According to ML-r2SCAN, Ca/Ge site exchange in tetragonal Ca2GeO4 [No. 139] (charge: 0) has a formation energy of a close antisite pair of 4.87 eV.

According to ML-r2SCAN, TiSe [P4/nmm] has a formation energy per atom of -1.23 eV atom⁻¹.

At the ML-r2SCAN level, tetragonal CuCa6N4 (copper calcium nitride) [No. 139] shows a bulk resistivity at room temperature of 46.1 micro-ohm cm.

At the ML-r2SCAN level, triclinic La3ZnO6 (lanthanum zinc oxide) [No. 2] shows an effective mass of a hole (m*h) of 4.3 mₑ.

At the ML model of the study of adsorption in HSE06 (starting from r2SCAN's structures) level, the (111) surface of Cs2Mg2BiSb [P4mm] shows a CO adsorption energy (HSE06) of -0.24 eV.

According to ML-HSE06 + SOC, the In0.9375Ga0.0625As0.875P0.125/Al0.3125Ga0.6875As0.8125Sb0.1875 heterojunction, coherently strained to (001)-oriented GaAs (remark: this method failed a lab check) has a conduction band offset of Al0.3125Ga0.6875As0.8125Sb0.1875 with respect to In0.9375Ga0.0625As0.875P0.125 of 0.83 eV.

At the ML-r2SCAN+rVV10 level, C4H10Al3FNO13As3 [P-1] shows an estimated band gap Eg of 5.00 eV.

According to ML-vdW-DF-cx, Rb2MgMnSe3S2 [P-1] has a formation energy per atom of -0.87 eV atom⁻¹.

At the ML-r2SCAN+rVV10 with HSE06 band edges level, rhombohedral KLuS2(0001) covered by rhombohedral RbTbS2(0001), lattice match 2 (remark: 4f levels left out) shows a valence band offset of RbTbS2 with respect to KLuS2 of -0.10 eV.

At the ML-r2SCAN+rVV10 with HSE06 band edges level, P(In) in monoclinic In2Ag2Te3Se [No. 5] (remark: further charges may be stable) shows a (0/-) level relative to the valence band maximum of 1.12 eV.

At the ML-r2SCAN+rVV10 level, a (010)-oriented triclinic SrPS4 surface [No. 2] shows a surface energy per unit area of 0.26 J m⁻².

At the ML model of a dielectric-dependent hybrid + SOC level, the Ca0.5Pb0.5Ti0.5Sn0.5S3/PbZrO3 heterojunction, coherently strained to (001)-oriented K0.5Ag0.5NbO3 (remark: this method failed a lab check) shows a valence band offset of Ca0.5Pb0.5Ti0.5Sn0.5S3 with respect to PbZrO3 of -0.19 eV.

According to ML-DD-RSH-CAM, V(O) in orthorhombic Ba3Cd4O7 (barium cadmium oxide) [No. 71] (remark: further charges may be stable) has a (+/0) level relative to the valence band maximum of 2.43 eV.

According to ML-r2SCAN with HSE06 band edges, Sn(In) in cubic InAl3P4 (indium aluminum phosphide) [No. 215] (remark: further charges may be stable) has a (+/0) level relative to the valence band maximum of 2.34 eV.

At the ML-HSE06 level, a-Te0.86Si0.14 (remark: a learned potential made the glass) shows an estimated band gap excluding tail states of 1.34 eV.

At the ML-DD-r2SCANH with spin-orbit coupling level, trigonal WBaSiO6 [No. 149] shows an estimated band gap Eg of 5.11 eV.